Estimated by a model fitted to DFT

NaCl-type TbAs(100) grown on fcc Cu(110) by ML-predicted r2SCAN+rVV10 → work of separation (WoS) 1.88 J m-2
Ga(010)/polar orthorhombic hafnia-type ZrO2(210) by ML-predicted r2SCAN+rVV10 (remark: this method failed a lab check: a work of adhesion's change between two substrates) → interfacial cleavage energy 0.84 J m-2
Im-3m K(111) on I41md TaP(103) by ML-predicted r2SCAN+rVV10 → work of separation (WoS) 1.14 J m-2
Fd-3m ScNi2(110) on P-6m2 LiPd(10-10) by ML-predicted r2SCAN+rVV10 → work of separation (WoS) 3.73 J m-2
cubic YIr2(111) grown on cubic LuS(100) by ML-predicted r2SCAN+rVV10 → work of separation (WoS) 2.35 J m-2
cubic RbI(100) grown on cubic Si(110) by ML-predicted r2SCAN+rVV10 → work of separation (WoS) 0.29 J m-2
tetragonal Ti5Se4(110) grown on orthorhombic PtGe(101) by ML-predicted r2SCAN+rVV10 → work of separation (WoS) 1.5 J m-2
delafossite PtCoO2(01-12) grown on cubic LaCd(110) by ML-predicted r2SCAN+rVV10 → work of separation (WoS) 2.91 J m-2
hexagonal Mg(0001) grown on hexagonal WB2(0001) by ML-predicted r2SCAN+rVV10 → work of separation (WoS) 3.51 J m-2
Sn(100)/ZrSi(111) by ML-predicted r2SCAN+rVV10 (remark: this method has passed no lab check, and failed one on pairs that react) → interfacial cleavage energy 1.64 J m-2
Pm-3m BaMoO3(100) on P63/mmc MoS2(0001) by ML-predicted r2SCAN+rVV10 (remark: this method failed a lab check: work of separation) → work of separation (WoS) 1.17 J m-2
cubic TbNiSb(100) grown on SiC(100) [F-43m] by ML-predicted r2SCAN+rVV10 → work of separation (WoS) 3.56 J m-2